{"compound": "Al0.9375Ga0.0625As0.9375Sb0.0625/AlxGa1−xAs (x = 0.625) heterojunction (substrate: GaAs(001))", "method": "ML-HSE06 + spin-orbit coupling", "remark": "this method failed a lab check", "valence-band offset (first layer minus the second layer) [eV]": -0.02}
{"compound": "Si1−xGex (x = 0.75)/Si0.34375Ge0.5625Sn0.09375 heterojunction (substrate: Ge0.9Sn0.1(001))", "method": "ML-HSE06 + spin-orbit coupling", "remark": "this method failed a lab check", "valence-band offset (first layer minus the second layer) [eV]": 0.04}
{"compound": "GaAs/Al0.375Ga0.625As0.8125P0.1875 heterojunction (substrate: GaAs(001))", "method": "ML-HSE06 + spin-orbit coupling", "remark": "this method failed a lab check", "valence-band offset (first layer minus the second layer) [eV]": 0.28}
{"compound": "AlAs1−xSbx (x = 0.1875)/InP heterojunction (substrate: GaSb(001))", "method": "ML-HSE06 + spin-orbit coupling", "remark": "this method failed a lab check", "valence-band offset (first layer minus the second layer) [eV]": 0.21}
{"compound": "InxGa1−xAs (x = 0.5)/Al0.625Ga0.375As0.1875Sb0.8125 heterojunction (substrate: In0.375Al0.625As(001))", "method": "ML-HSE06 + spin-orbit coupling", "remark": "this method failed a lab check", "valence-band offset (first layer minus the second layer) [eV]": -0.50}
{"compound": "InxGa1−xP (x = 0.3125)/AlxGa1−xAs (x = 0.9375) heterojunction (substrate: GaAs(001))", "method": "ML-HSE06 + spin-orbit coupling", "remark": "this method failed a lab check", "valence-band offset (first layer minus the second layer) [eV]": 0.12}
{"compound": "GaSb/InxAl1−xAs (x = 0.125) heterojunction (substrate: GaSb(001))", "method": "ML-HSE06 + spin-orbit coupling", "remark": "this method failed a lab check", "valence-band offset (first layer minus the second layer) [eV]": 0.78}
{"compound": "AlxGa1−xN (x = 0.8125)/InxAl1−xN (x = 0.375) heterojunction (substrate: GaN(10−10))", "method": "ML-HSE06 + spin-orbit coupling", "remark": "this method failed a lab check", "valence-band offset (first layer minus the second layer) [eV]": -0.45}
{"compound": "AlAs1−xSbx (x = 0.125)/GaAs1−xSbx (x = 0.125) heterojunction (substrate: AlAs0.9375Sb0.0625(001))", "method": "ML-HSE06 + spin-orbit coupling", "remark": "this method failed a lab check", "valence-band offset (first layer minus the second layer) [eV]": -0.52}
{"compound": "InxGa1−xAs (x = 0.8125)/AlAs1−xSbx (x = 0.5625) heterojunction (substrate: InP(001))", "method": "ML-HSE06 + spin-orbit coupling", "remark": "this method failed a lab check", "valence-band offset (first layer minus the second layer) [eV]": 0.04}
{"compound": "ZnO/InxAl1−xN (x = 0.1875) heterojunction (substrate: Al0.54Ga0.46N(10−10))", "method": "ML-HSE06 + spin-orbit coupling", "remark": "this method failed a lab check", "valence-band offset (first layer minus the second layer) [eV]": 0.45}
{"compound": "InP/Al0.4375Ga0.5625As0.75Sb0.25 heterojunction (substrate: GaAs(001))", "method": "ML-HSE06 + spin-orbit coupling", "remark": "this method failed a lab check", "valence-band offset (first layer minus the second layer) [eV]": -0.49}
{"compound": "GaAs1−xSbx (x = 0.5625)/Al0.5Ga0.5As0.75Sb0.25 heterojunction (substrate: GaAs(001))", "method": "ML-HSE06 + spin-orbit coupling", "remark": "this method failed a lab check", "valence-band offset (first layer minus the second layer) [eV]": 0.58}
{"compound": "GaSb/InAs1−xPx (x = 0.875) heterojunction (substrate: GaAs0.125Sb0.875(001))", "method": "ML-HSE06 + spin-orbit coupling", "remark": "this method failed a lab check", "valence-band offset (first layer minus the second layer) [eV]": 0.86}
{"compound": "InxGa1−xAs (x = 0.75)/In0.25Ga0.75As0.25Sb0.75 heterojunction (substrate: InAs0.3125P0.6875(001))", "method": "ML-HSE06 + spin-orbit coupling", "remark": "this method failed a lab check", "valence-band offset (first layer minus the second layer) [eV]": -0.64}
{"compound": "CdxMg1−xSe (x = 0.3125)/In0.3125Al0.6875As0.875P0.125 heterojunction (substrate: InP(001))", "method": "ML-HSE06 + spin-orbit coupling", "remark": "this method failed a lab check", "valence-band offset (first layer minus the second layer) [eV]": -1.17}